Surrogate-model predictions

orthorhombic Cu$_3$Sn(100) deposited on hexagonal Os(10$\bar{1}$1) by surrogate r2SCAN+rVV10 => work of separation 4.5 J/m²
P63/mmc Zn(0001) on Ibam Ba2ZnBi2(010) by surrogate r2SCAN+rVV10 (remark: this method failed a lab check: work of separation) => work of separation 0.9 J/m²
tetragonal TiSb$_2$(110) deposited on rhombohedral B$_6$O(01$\bar{1}$2) by surrogate r2SCAN+rVV10 (remark: this method failed a lab check: work of separation) => work of separation 2.7 J/m²
cubic LaMg(110) deposited on hexagonal YB$_2$(11$\bar{2}$0) by surrogate r2SCAN+rVV10 => work of separation 2.8 J/m²
cubic AlAs(100) deposited on orthorhombic SrHfO$_3$(010) by surrogate r2SCAN+rVV10 => work of separation 1.9 J/m²
Rh(111)/Li$_2$SiO$_3$(100) (lithium metasilicate type) interface by surrogate r2SCAN+rVV10 (remark: this method failed a lab check: a work of adhesion's change between two substrates) => work of separation 0.7 J/m²
cubic TaIr$_3$(110) deposited on cubic Nb(110) by surrogate r2SCAN+rVV10 => work of separation 5.7 J/m²
P63/mmc CaIn2P2(0001) on Pbcn MgTe2O5(010) by surrogate r2SCAN+rVV10 => work of separation 0.9 J/m²
monoclinic MgV$_2$O$_6$(10$\bar{1}$) deposited on rhombohedral CuInO$_2$(01$\bar{1}$2) by surrogate r2SCAN+rVV10 => work of separation 0.8 J/m²
cubic HoRh(110) deposited on hexagonal ZnO(10$\bar{1}$0) by surrogate r2SCAN+rVV10 (remark: this method failed a lab check: work of separation) => work of separation 2.2 J/m²
orthorhombic HfSi(110) deposited on orthorhombic Ge$_2$ON$_2$(100) by surrogate r2SCAN+rVV10 (remark: this method failed a lab check: work of separation) => work of separation 2.7 J/m²
orthorhombic Sr$_2$Nb$_2$O$_7$(010) deposited on orthorhombic CaSnO$_3$(100) by surrogate r2SCAN+rVV10 => work of separation 1.2 J/m²
Pmmn Cu3Sn(021) on P63/mmc Nb2GaC(0001) by surrogate r2SCAN+rVV10 => work of separation 3.8 J/m²
tetragonal WSi$_2$(001) deposited on tetragonal BaNb$_7$O$_9$(001) by surrogate r2SCAN+rVV10 => work of separation 1.5 J/m²
trigonal TiS$_2$(0001) deposited on cubic CaS(100) by surrogate r2SCAN+rVV10 => work of separation 0.4 J/m²
cubic PaAs(100) deposited on cubic YZn(100) by surrogate r2SCAN+rVV10 => work of separation 2 J/m²
hexagonal TaSi$_2$(10$\bar{1}$0) deposited on cubic TbMg(100) by surrogate r2SCAN+rVV10 => work of separation 3.2 J/m²
Pm-3m TbZn(100) on P42/nmc ZrO2(001) by surrogate r2SCAN+rVV10 (remark: this method failed a lab check: work of separation) => work of separation 2.7 J/m²
P-3m1 Co2AlSi2(0001) on P63/mmc MoSe2(0001) by surrogate r2SCAN+rVV10 (remark: this method failed a lab check: work of separation) => work of separation 0.4 J/m²
Li(110)/HfN(110) (rock salt type) interface by surrogate r2SCAN+rVV10 (remark: this method has passed no lab check, and failed one on pairs that react) => work of separation 2.4 J/m²
cubic Ti$_3$InN(111) deposited on hexagonal Hf(0001) by surrogate r2SCAN+rVV10 => work of separation 4.1 J/m²
SnSe(010) (Cmcm) deposited on orthorhombic Sr$_2$Nb$_2$O$_7$(010) by surrogate r2SCAN+rVV10 => work of separation 0.4 J/m²
cubic KMgF$_3$(100) deposited on orthorhombic CaH$_2$(011) by surrogate r2SCAN+rVV10 => work of separation 0.7 J/m²
cubic LaSe(100) deposited on hexagonal SrAgP(10$\bar{1}$2) by surrogate r2SCAN+rVV10 (remark: this method failed a lab check: work of separation) => work of separation 1.1 J/m²
C2/m Hf2Te(001) on Pm-3m SrTiO3(100) by surrogate r2SCAN+rVV10 (remark: this method failed a lab check: work of separation) => work of separation 1.5 J/m²
cubic YPt$_2$(111) deposited on cubic HoHg(111) by surrogate r2SCAN+rVV10 => work of separation 3.7 J/m²
cubic MgAu(110) deposited on cubic ZrRu(100) by surrogate r2SCAN+rVV10 => work of separation 3 J/m²
tetragonal IrO$_2$(100) deposited on tetragonal BaHBr(001) by surrogate r2SCAN+rVV10 (remark: this method failed a lab check: work of separation) => work of separation 1.3 J/m²
cubic RbCaF$_3$(100) deposited on cubic MgSe$_2$(100) by surrogate r2SCAN+rVV10 => work of separation 0.6 J/m²
cubic ZnTe(110) deposited on tetragonal CdZnTe$_2$(001) [zincblende (100)] by surrogate r2SCAN+rVV10 => work of separation 0.2 J/m²
W(110) on PdSi(111) (MnP structure) by surrogate r2SCAN+rVV10 (remark: this method has passed no lab check, and failed one on pairs that react) => work of separation 4.2 J/m²
tetragonal Ba$_2$Nb$_5$O$_9$(001) deposited on tetragonal Cu$_2$CdSnTe$_4$(001) by surrogate r2SCAN+rVV10 (remark: this method failed a lab check: work of separation) => work of separation 1 J/m²